1. Pt<sub>2</sub>Ge<sub>3</sub> (100)/TbPO<sub>4</sub> (100): ML-r2SCAN+rVV10 (remark: this method failed a lab check) work of separation 0.73 J m-2
2. HoHg (110)/Mo<sub>2</sub>B (101): ML-r2SCAN+rVV10 (remark: this method failed a lab check) work of separation 3.37 J m-2
3. AlB2-type YSi<sub>2</sub> (10-11)/PrHg (110): ML-r2SCAN+rVV10 (remark: this method failed a lab check) work of separation 1.76 J m-2
4. Ti<sub>3</sub>Al (0001)/WSe<sub>2</sub> (0001): ML-r2SCAN+rVV10 (remark: this method failed a lab check) work of separation 1.19 J m-2
5. MgO (100)/BiO<sub>2</sub> (111): ML-r2SCAN+rVV10 (remark: this method failed a lab check) work of separation 0.87 J m-2
6. Ti<sub>2</sub>AlN (0001)/Cu<sub>2</sub>SnS<sub>3</sub> (010): ML-r2SCAN+rVV10 (remark: this method failed a lab check) work of separation 3.77 J m-2
7. IrO<sub>2</sub> (101)/rhombohedral InSe (0001): ML-r2SCAN+rVV10 (remark: this method failed a lab check) work of separation 0.48 J m-2
8. Pm-3m MgAu(110) on P63mc AlN(11-20): ML-r2SCAN+rVV10 (remark: this method failed a lab check) work of separation 1.43 J m-2
9. Pnma TiSi(001) on P21/c Ba2TiO4(10-1): ML-r2SCAN+rVV10 (remark: this method failed a lab check) work of separation 1.37 J m-2
10. HfSiS (001)/Ge (110), coincidence cell 2: ML-r2SCAN+rVV10 (remark: this method failed a lab check) work of separation 0.45 J m-2
11. Ga (001)/ZrS<sub>2</sub> (0001): ML-r2SCAN+rVV10 (remark: this method failed a lab check) work of separation 0.51 J m-2
12. Ru<sub>2</sub>Si (001)/MoSe<sub>2</sub> (0001): ML-r2SCAN+rVV10 (remark: this method failed a lab check) work of separation 0.96 J m-2
13. P-3m1 PtSe2(0001) on I-42d CuBS2(103): ML-r2SCAN+rVV10 (remark: this method failed a lab check) work of separation 0.35 J m-2
14. MgI<sub>2</sub> (0001)/ZrS<sub>2</sub> (0001): ML-r2SCAN+rVV10 (remark: this method failed a lab check) work of separation 0.20 J m-2
15. PaAs (100)/WO<sub>3</sub> (001): ML-r2SCAN+rVV10 (remark: this method failed a lab check) work of separation 1.94 J m-2
16. CaO (100)/Ba<sub>2</sub>ZrS<sub>4</sub> (001): ML-r2SCAN+rVV10 (remark: this method failed a lab check) work of separation 0.52 J m-2
17. Pnma SrRuO3(010) on Fm-3m KBr(110): ML-r2SCAN+rVV10 (remark: this method failed a lab check) work of separation 0.87 J m-2
18. ZrW<sub>2</sub> (111)/Na<sub>2</sub>PtO<sub>2</sub> (001): ML-r2SCAN+rVV10 (remark: this method failed a lab check) work of separation 2.49 J m-2
19. ZnF<sub>2</sub> (100)/MgO (100), coincidence cell 2: ML-r2SCAN+rVV10 (remark: this method failed a lab check) work of separation 0.88 J m-2
20. cubic ZnS (110)/Na<sub>2</sub>PtO<sub>2</sub> (010): ML-r2SCAN+rVV10 (remark: this method failed a lab check) work of separation 0.70 J m-2
21. YbSi<sub>2</sub> (11-21)/Cs<sub>2</sub>PbCl<sub>6</sub> (100): ML-r2SCAN+rVV10 (remark: this method failed a lab check) work of separation 0.66 J m-2
22. CaCl<sub>2</sub> (010)/SnO<sub>2</sub> (100), coincidence cell 2: ML-r2SCAN+rVV10 (remark: this method failed a lab check) work of separation 0.86 J m-2
23. NiSi (011)/SiC<sub>2</sub>N<sub>4</sub> (111): ML-r2SCAN+rVV10 (remark: this method failed a lab check) work of separation 1.35 J m-2
24. Bi<sub>2</sub>SiO<sub>5</sub> (100)/InSb (110): ML-r2SCAN+rVV10 (remark: this method failed a lab check) work of separation 0.84 J m-2
25. Rh (111)/PdCoO<sub>2</sub> (01-12): ML-r2SCAN+rVV10 (remark: this method failed a lab check) work of separation 2.67 J m-2
26. Sm<sub>2</sub>O<sub>2</sub>S (0001)/LuTaO<sub>4</sub> (010): ML-r2SCAN+rVV10 (remark: this method failed a lab check) work of separation 1.33 J m-2
27. KMgF<sub>3</sub> (110)/hexagonal MoTe<sub>2</sub> (0001): ML-r2SCAN+rVV10 (remark: this method failed a lab check) work of separation 0.25 J m-2
28. Fm-3m HfB12(110) on Fm-3m Cu(110), fit 2: ML-r2SCAN+rVV10 (remark: this method failed a lab check) work of separation 3.53 J m-2
29. NbC (100)/Au (111), coincidence cell 2: ML-r2SCAN+rVV10 (remark: this method failed a lab check) work of separation 1.72 J m-2
30. Ir (111)/LiPb (01-12): ML-r2SCAN+rVV10 (remark: this method failed a lab check) work of separation 2.72 J m-2
31. Ag<sub>3</sub>Sn (100)/Ti<sub>3</sub>Al (10-10): ML-r2SCAN+rVV10 (remark: this method failed a lab check) work of separation 2.90 J m-2
32. TaS<sub>2</sub> (0001)/PtP<sub>2</sub> (100): ML-r2SCAN+rVV10 (remark: this method failed a lab check) work of separation 0.79 J m-2